Machine-learning estimates, not calculations

Q: What does surrogate HSE06 give for the Na_In substitutional defect adjacent to Zn occupying one Ga site in crystalline InGaZnO4, with Ga and Zn ordered in rows?
A: The charge-conserving binding energy for Na_In(-1) + Zn_Ga(-1) → Na_In–Zn_Ga(-2) is -0.12 eV.

Q: What does surrogate HSE06 give for phosphorus substituting for oxygen next to tin on the hafnium site in polar orthorhombic HfO2 (Pca21)?
A: The E_B (neutral) is 0.7 eV.

Task: estimate the ML-HSE06 result for a nearest-neighbor pair of an extra, interstitial iron atom and an As_Si substitution in diamond cubic Si (Fd-3m).
Answer: binding energy (positive if they attract) (As_Si(+1) + Fe_i(0) + e⁻ → As_Si–Fe_i(0)) 0.09 eV

Q: What does ML-HSE06 give for Zn on the Si sublattice and substitutional Se on the O site side by side in low quartz (SiO2)?
A: The fixed-charge binding energy (q = +3) is 5.94 eV.

Task: estimate the ML-estimated HSE06 result for the nearest-neighbour configuration of Mg on the Si sublattice and a single F interstitial in 4H-SiC (P63mc).
Answer: binding energy (positive if they attract) (Mg_Si(0) + F_i(+1) → Mg_Si–F_i(+1)) 1.86 eV

Q: What does ML-HSE06 give for phosphorus substituting for oxygen next to a V_O vacancy in monoclinic ZrO2 (P21/c)?
A: The binding energy (attraction positive) for P_O(+1) + v_O(+2) → P_O–v_O(+3) is 0.82 eV.

Q: What does ML-estimated HSE06 give for the first-neighbour pair formed by P occupying one Al site and C occupying one Al site in α-Al2O3?
A: The binding energy (positive if they attract) (C_Al(0) + P_Al(0) → C_Al–P_Al(0)) is 2.81 eV.

Task: estimate the ML-HSE06 result for the Y_Ti substitutional defect with S on the O sublattice as its nearest neighbour in tetragonal SrTiO3.
Answer: complex binding energy for total charge -1 -0.16 eV